We used a machine-learned model to estimate what the named method would give for every value below; these are not calculations or measurements. Some random noise has been added.

Applied to the Ir(001)-on-Ni2Si(210) (Co2Si structure) interface carrying 3.2e14 F atoms per square centimetre (remark: not checked against measurements), surrogate r2SCAN gives the work of adhesion (energy per area to part the interface into relaxed surfaces, leaving the impurity where the energy is lower) as 2.2 J/m2.
Method: surrogate HSE06; property: binding energy (separated minus paired, all defects neutral); structure: the 1NN complex of Ge occupying one In site with N substituting for O in In2O3 (Ia-3); value: 2.1 eV.
For a system consisting of the Zn interstitial at the interface of Ge(111) with an overlayer of MoSi2 (remark: an idealized interface), the surrogate r2SCAN interfacial dopant segregation energy is about -2.01 eV.
The surrogate r2SCAN best-site segregation energy for a single In atom replacing Si at the junction of TiSi and SiGe(110) (remark: an idealized interface) is -1.3 eV.
Density functional theory with surrogate HSE06 puts the pairing energy (isolated neutral defects minus neutral pair, positive if bound) for the defect formed when an empty N lattice site captures an interstitial F atom in BN (F-43m) at 12.2 eV.
As for interstitial Nb in the first coordination shell of Zn at a site normally held by Ge in GeO2 (P3121), the neutral-state binding energy with surrogate HSE06 comes out at 7.50 eV.
The surrogate HSE06 binding energy (neutral pair relative to its separate neutral parts, positive if bound) for a pair of adjacent defects in CdTe (F-43m) comprising substitutional Ba on the Cd site and a single Br atom replacing Te is about 1.0 eV.
Surrogate HSE06 puts the pair stabilization energy (energy saved by combining two neutral defects into a neutral complex) for a pair of adjacent defects in silicon comprising the Sr_Si substitutional defect and an extra Na atom between lattice sites at 2.3 eV.
In the surrogate r2SCAN description of As at a site normally held by Si at the buried interface of Sn-covered Si(111) (remark: an idealized interface), the segregation energy (final minus initial energy as the dopant leaves the semiconductor interior for the best interface site) is -0.6 eV.
Property: dopant segregation energy (best interface site relative to the semiconductor interior, negative if the interface is preferred); system: a substitutional Al atom at the plane of contact between amorphous Ta0.9Nb0.1O2.5 and Si(001) (remark: an idealized interface; a learned potential made the glass); surrogate r2SCAN value: -1.3 eV.
The surrogate r2SCAN work of separation (relaxed separated slabs minus the joined interface, per unit area, with the impurity on its preferred side) for Sb(0001) on fluorite-type CaF2(111) with Mg at a dose of 1.4e15 cm^-2 between them (remark: not checked against measurements) is 0.43 J/m².
The table lists the surrogate r2SCAN segregation energy (best interface site versus semiconductor bulk, negative values favour pile-up) for a single Hf interstitial at the boundary between Si(001) and a film of AuAl2 (remark: an idealized interface) as -2.22 eV.
